Estimates, from a fitted model

ML-estimated static relative permittivity
Ama2 Rb3GdC3O9 = 7.0
Tl2ZnF4 = 18.8
RbSiB3O7 = 5.4
Sr2NdSbTe6 = 26.8
AgBiO8SW = 27.4
Tb9Ce3W5O33 = 17.9
ErSc0.94N0.06O3 = 24.0
La1.58Tm0.42Ir2O7 = 18.6